Estimates, from a fitted model

For each compound: ML-estimated bulk modulus [GPa]; ML-estimated highest optical mode frequency [cm⁻¹]; ML-estimated formation enthalpy [eV/atom]
BaAs4S7: 23.1 400 -0.57
Ta2Pb4O9: 48.5 830 -2.1
PtSn2Yb: 90 190 -0.8
P21/c P2SeO7: 33.2 1300 -1.8
TaPrO4: 156 820 -3.5
P2Mo5O19: 43.8 1100 -2.0
Rh4PrSb12: 96 220 -0.46
AsEuS4: 30.8 450 -0.9
HgS0.16Se0.84: 56 250 -0.22
Pt3Sb: 203 180 -0.33
Er2Si4BN6: 157 1200 -1.4
BeCS3: 19.0 1400 -0.39
Zr6Al2Be3O18: 198 920 -3.6
P4/nmm PLaSb2: 58 270 -0.8
Nd0.9Lu0.1: 34.1 120 -0.07
IrV2: 257 310 -0.38
GaCoO3: 221 710 -1.8
Ag2Sr3Br3F5: 50 320 -2.8
Sn3HF5: 19.1 1400 -1.9
EuPt0.15Pd2.85B0.32 (Pm-3m, No. 221): 132 300 -0.67
Na0.54Ca0.6Mg0.46Ti0.4Si2O6: 107 1100 -3.1
W2Fe2O7: 155 800 -1.9
K0.539Nb3Te3.6S0.4: 59 330 -0.68
Cu2S4Si: 66 540 -0.52
C2Hf3Si: 197 650 -1.0
BiYbO3: 105 610 -2.6
Cs6SI4: 12.5 140 -1.6
Zn3Al2Se6 (C2, No. 5): 48.2 370 -1.0
NaLaC2O6: 72 1500 -2.4
Ce4Na6O9: 79 480 -2.9
NaFe0.99Ca0.01As: 52 280 -0.40
Ca1.4Mn0.6C2O6: 88 1500 -2.3